crystal & symmetry & system & functional & remark & result \\
\hline
film of tetragonal MoO$_2$(100) on GdVO$_4$(100) & - & - & ML-r²SCAN+rVV10 & this method failed a lab check & work of separation 1.04 J/m^2 \\
triclinic InCuAgCl$_9$ & P$\bar{1}$ & - & ML-hybrid DFT (HSE06) & - & predicted energy gap 1.55 eV \\
ScTi2As3 & P-3m1 & (01-12) surface & ML-DFT (r2SCAN) & - & surface formation energy 0.78 J/m^2 \\
tetragonal Sc$_4$P$_2$SeS & I$\bar{4}$m2 & (110) face & ML-r²SCAN+D4 & - & surface formation energy 0.85 J/m^2 \\
Ga3BI6 & Cmc21 & - & ML-r²SCAN+rVV10 & - & formation enthalpy -0.23 eV/atom \\
monoclinic C$_4$H$_6$SrN$_6$O$_8$V$_2$ & P2$_1$/c & - & ML-r²SCAN+rVV10 & - & hole mass 11.5 m_0 \\
orthorhombic HgZn$_3$Se$_4$ & Pmn2$_1$ & Hg on the Zn site, in the growth that favours it most & ML-r²SCAN+rVV10 with HSE06 band edges & further charges may be stable & defect formation energy at mid-gap 0.14 eV \\
rhombohedral TiP$_8$C$_7$ & R$\bar{3}$m & - & ML-hybrid DFT (HSE06) & - & predicted energy gap 0.05 eV \\
BaZr0.5Sn0.5O3/Ba0.5Ca0.5Zr0.25Hf0.75O3 on BiSc0.75In0.25O3(001) & - & - & an ML model of a dielectric-dependent hybrid with spin–orbit coupling & this method failed a lab check & conduction band offset E$_c$(second layer) − E$_c$(first layer) -0.76 eV \\
orthorhombic Na$_3$VSe$_4$ & P2$_1$2$_1$2$_1$ & - & ML-r²SCAN+rVV10 & - & effective mass of electrons 3.2 m_0 \\
tetragonal Mo$_2$N$_3$ & P$\bar{4}$m2 & (100) face & ML-DFT (r2SCAN) & - & E$_{vac}$ − E$_F$ 4.33 eV \\
c-BN(110) covered by TaSi$_2$ & - & - & ML-DFT (r2SCAN) & - & interfacial energy 4.03 J/m^2 \\
Co8Ni6Pd3Cu11 & P4/mmm & - & ML-DFT (r2SCAN) & - & shear modulus G 72 GPa \\
orthorhombic Li(NH$_3$)Cl (monoamminelithium chloride) & Cmc2$_1$ & - & ML-r²SCAN and r²SCAN+rVV10 & - & optical dielectric constant 2.39 \\
tetragonal Sc$_2$NiHfC & P4/mmm & neutral Hf vacancy, Hf-rich & ML-DFT (r2SCAN) & - & defect formation enthalpy ΔH$_f$ 3.68 eV \\
tetragonal Mg$_2$ZnP$_2$ & I4/mmm & (211) face, from the bulk band edges & ML-DFT (r2SCAN) & - & ionization potential 4.41 eV \\